# Output of a DFT surrogate for known or invented materials

With ML-r2SCAN with HSE06's shift, we obtain for amorphous Mg81Si17Hf2 oxide (remark: a learned potential made the glass; this method failed a lab check) an estimated Tauc gap of 4.92 eV. Calculations on lanthanum aluminum oxynitride glass (Al/(La+Al) = 0.24, N/(N+O) = 0.05) with ML-r2SCAN with HSE06's shift (remark: a learned potential made the glass; this method failed a lab check) yield an estimated Tauc gap of 4.11 eV. With ML-r2SCAN with HSE06's shift, we obtain for amorphous 46.8Al₂O₃–14.5La₂O₃–21ZrO₂–17.7BaO (mol%) (remark: a learned potential made the glass; this method failed a lab check) an estimated Tauc gap of 5.68 eV. With ML-r2SCAN with HSE06's shift, we obtain for amorphous Te₃₇Ti₁₈S₄₅ (remark: a learned potential made the glass; this method failed a lab check) an estimated Tauc gap of 0.96 eV. With ML-r2SCAN with HSE06's shift, we obtain for amorphous Al90Cu10 oxide (remark: a learned potential made the glass; this method failed a lab check) an estimated Tauc gap of 4.42 eV. Calculations on amorphous As₁₈Te₅₇P₂₅ with ML-r2SCAN with HSE06's shift (remark: a learned potential made the glass; this method failed a lab check) yield an estimated Tauc gap of 0.61 eV. With ML-r2SCAN with HSE06's shift, we obtain for amorphous 39.6Sc₂O₃–56.1SiO₂–4.3B₂O₃ (mol%) (remark: a learned potential made the glass; this method failed a lab check) an estimated Tauc gap of 5.89 eV. Calculations on amorphous Ga₁₅Y₆₁S₂₄ with ML-r2SCAN with HSE06's shift (remark: a learned potential made the glass; this method failed a lab check) yield an estimated Tauc gap of 2.50 eV. Calculations on amorphous Mg64Si31Hf5 oxide with ML-r2SCAN with HSE06's shift (remark: a learned potential made the glass; this method failed a lab check) yield an estimated Tauc gap of 5.57 eV. Calculations on amorphous 80.2HfO₂–19.8B₂O₃ (mol%) with ML-r2SCAN with HSE06's shift (remark: a learned potential made the glass; this method failed a lab check) yield an estimated Tauc gap of 5.71 eV. Calculations on amorphous Si₀.₆₇Al₀.₃₃O₀.₉₁₇N₀.₆₁₂ with ML-r2SCAN with HSE06's shift (remark: a learned potential made the glass; this method failed a lab check) yield an estimated Tauc gap of 5.35 eV. With ML-r2SCAN with HSE06's shift, we obtain for amorphous W81B13Sr6 oxynitride with 59% N (remark: a learned potential made the glass; this method failed a lab check) an estimated Tauc gap of 2.85 eV. Calculations on amorphous Zr80Fe20 oxide with ML-r2SCAN with HSE06's shift (remark: a learned potential made the glass; this method failed a lab check) yield an estimated Tauc gap of 4.45 eV. With ML-r2SCAN with HSE06's shift, we obtain for amorphous 49.6Nb₂O₅–34.1HfO₂–10.9PbO–5.4P₂O₅ (mol%) (remark: a learned potential made the glass; this method failed a lab check) an estimated Tauc gap of 4.21 eV. Calculations on amorphous Ga13Ge6S81 with ML-r2SCAN with HSE06's shift (remark: a learned potential made the glass; this method failed a lab check) yield an estimated Tauc gap of 2.11 eV. With ML-r2SCAN with HSE06's shift, we obtain for amorphous 24.8Ta₂O₅–33.6HfO₂–32.2TiO₂–9.4La₂O₃ (mol%) (remark: a learned potential made the glass; this method failed a lab check) an estimated Tauc gap of 4.46 eV. Calculations on amorphous Zr88Si12 oxynitride with 43% N with ML-r2SCAN with HSE06's shift (remark: a learned potential made the glass; this method failed a lab check) yield an estimated Tauc gap of 3.23 eV. Calculations on amorphous Hf₀.₅₁Al₀.₄₁Si₀.₀₄La₀.₀₄O₁.₆₄₅N₀.₀₈₇ with ML-r2SCAN with HSE06's shift (remark: a learned potential made the glass; this method failed a lab check) yield an estimated Tauc gap of 5.06 eV. With ML-r2SCAN with HSE06's shift, we obtain for amorphous 45.2Ta₂O₅–41.3TiO₂–13.5Nb₂O₅ (mol%) (remark: a learned potential made the glass; this method failed a lab check) an estimated Tauc gap of 4.29 eV. With ML-r2SCAN with HSE06's shift, we obtain for amorphous 69SiO₂–20ZnO–6ZrO₂–5WO₃ (mol%) (remark: a learned potential made the glass; this method failed a lab check) an estimated Tauc gap of 5.25 eV. Calculations on amorphous 53La₂O₃–25Al₂O₃–22Y₂O₃ (mol%) with ML-r2SCAN with HSE06's shift (remark: a learned potential made the glass; this method failed a lab check) yield an estimated Tauc gap of 5.33 eV. With ML-r2SCAN with HSE06's shift, we obtain for amorphous Zn₀.₆₃Hf₀.₃₇O₀.₆₉₉N₀.₄₄₇ (remark: a learned potential made the glass; this method failed a lab check) an estimated Tauc gap of 2.86 eV. Calculations on amorphous Ge₅₃Te₃₀Se₁₇ with ML-r2SCAN with HSE06's shift (remark: a learned potential made the glass; this method failed a lab check) yield an estimated Tauc gap of 0.43 eV. Calculations on amorphous 66.7Al₂O₃–33.3MgO (mol%) with ML-r2SCAN with HSE06's shift (remark: a learned potential made the glass; this method failed a lab check) yield an estimated Tauc gap of 5.24 eV.